Estimated by a model fitted to DFT

AuZn (110) [Pm-3m]/Cr3C (011) [Pnma] by ML-predicted r2SCAN+rVV10 => interface separation energy 3.63 J/m2
MoP (10-11) [P-6m2]/TiSb2 (101) [I4/mcm] by ML-predicted r2SCAN+rVV10 => interface separation energy 2.76 J/m2
ScN (100) [Fm-3m]/SiC (110) [F-43m] by ML-predicted r2SCAN+rVV10 => interface separation energy 1.33 J/m2
Tl (0001)/LaInO3 (100) by ML-predicted r2SCAN+rVV10 (remark: this method failed a lab check: a work of adhesion's change between two substrates) => work of interfacial separation per unit area 0.78 J/m2